Surrogate-model predictions

When the Rb2O(100)/CaSc2O4(001) interface is calculated with ML-estimated r2SCAN+rVV10, the work of separation is 0.46 J/m².

When Pnma Sr2Si(100) on R-3c Fe2O3(10-11) is calculated with ML-estimated r2SCAN+rVV10, the work of separation is 2.59 J/m².

We ran ML-estimated r2SCAN+rVV10 on Fm-3m Cu(100) on Pm-3m SmRh(111) and found that its work of separation is 3.11 J/m².

We ran ML-estimated r2SCAN+rVV10 on P-3m1 TiTe2(0001) on Pmmn CuTe(001) and found that its work of separation is 0.27 J/m².

We ran ML-estimated r2SCAN+rVV10 on the Cu3NbSe4(100)/SrTiO3(100) interface and found that its work of separation is 0.99 J/m².

When Fd-3m LiZn(110) on P63/mmc GaS(0001) is calculated with ML-estimated r2SCAN+rVV10 (remark: this method failed a lab check: work of separation), the work of separation is 0.54 J/m².

We ran ML-estimated r2SCAN+rVV10 on the BaBiO3(10-1)/ErNiSb(110) interface and found that its work of separation is 2.87 J/m².

When the Pb(111)/ZnF2(101) interface is calculated with ML-estimated r2SCAN+rVV10 (remark: this method failed a lab check: work of separation), the work of separation is 0.51 J/m².

When the NaN3(01-12)/AlP(100) interface is calculated with ML-estimated r2SCAN+rVV10, the work of separation is 0.63 J/m².

When CuAu(101)/Al-terminated V2AlC(0001) (211 MAX type) is calculated with ML-estimated r2SCAN+rVV10 (remark: this method has passed no lab check, and failed one on pairs that react), the work of separation is 3.22 J/m².

We ran ML-estimated r2SCAN+rVV10 on P63/mmc V2GaC(0001) on Cmcm AgCuS(001) (remark: this method failed a lab check: work of separation) and found that its work of separation is 3.37 J/m².

When the BaNb7O9(001)/SiO2(100) (P4_12_12) interface is calculated with ML-estimated r2SCAN+rVV10 (remark: this method failed a lab check: work of separation), the work of separation is 2.34 J/m².

When the TiW(100) [bcc (100)]/Re(0001) interface is calculated with ML-estimated r2SCAN+rVV10, the work of separation is 4.87 J/m².

We ran ML-estimated r2SCAN+rVV10 on the Ag(111)/FeSi2(110) interface (remark: this method failed a lab check: work of separation) and found that its work of separation is 2.28 J/m².

When the NbPd3(001)/BaSnO3(100) interface is calculated with ML-estimated r2SCAN+rVV10 (remark: this method failed a lab check: work of separation), the work of separation is 2.76 J/m².

When the KMgH3(100)/GaP(110) interface is calculated with ML-estimated r2SCAN+rVV10, the work of separation is 0.7 J/m².

We ran ML-estimated r2SCAN+rVV10 on P4/mmm MnIr(101) on P63/mmc Nb2GaC(0001) and found that its work of separation is 5.02 J/m².

When the Ho(0001)/CuS(0001) interface is calculated with ML-estimated r2SCAN+rVV10, the work of separation is 4.78 J/m².

When the Sr(10-10)/WS2(0001) interface is calculated with ML-estimated r2SCAN+rVV10 (remark: this method failed a lab check: work of separation), the work of separation is 1.02 J/m².

When the Cu(111)/LiNbO2(0001) interface is calculated with ML-estimated r2SCAN+rVV10 (remark: this method failed a lab check: work of separation), the work of separation is 1.06 J/m².

When the MoN(11-20)/PaIr3(111) interface is calculated with ML-estimated r2SCAN+rVV10, the work of separation is 4.25 J/m².

We ran ML-estimated r2SCAN+rVV10 on Pnma HfSi(210) on Fd-3m Bi2Ru2O7(100) and found that its work of separation is 2.83 J/m².

We ran ML-estimated r2SCAN+rVV10 on the BiAlO3(11-20)/Mg2Ge(110) interface and found that its work of separation is 1.88 J/m².

When P4/mmm TaRu(101) on Im-3m Mo(110) is calculated with ML-estimated r2SCAN+rVV10, the work of separation is 5.86 J/m².

When Ni(001) on NiSi(011) (MnP structure) is calculated with ML-estimated r2SCAN+rVV10 (remark: this method has passed no lab check, and failed one on pairs that react), the work of separation is 4.07 J/m².

When Zn(0001) on Ti-ended Ti2AlN(0001) (211 MAX structure) is calculated with ML-estimated r2SCAN+rVV10 (remark: this method has passed no lab check, and failed one on pairs that react), the work of separation is 3.43 J/m².

When the WTe2(001)/Al(111) interface is calculated with ML-estimated r2SCAN+rVV10, the work of separation is 0.45 J/m².

We ran ML-estimated r2SCAN+rVV10 on I4/mmm WSi2(101) on Pnma MoGe2(001) and found that its work of separation is 3.37 J/m².

We ran ML-estimated r2SCAN+rVV10 on the α-W(111)/CoPt(101) interface and found that its work of separation is 4.76 J/m².

We ran ML-estimated r2SCAN+rVV10 on the Mo2C(010)/Gd3GaO6(110) interface (remark: this method failed a lab check: work of separation) and found that its work of separation is 1.91 J/m².

When the cubic C(100)/InN(10-10) interface is calculated with ML-estimated r2SCAN+rVV10, the work of separation is 2.89 J/m².

We ran ML-estimated r2SCAN+rVV10 on the YNi2(110)/LaInO3(100) interface (remark: this method failed a lab check: work of separation) and found that its work of separation is 2.54 J/m².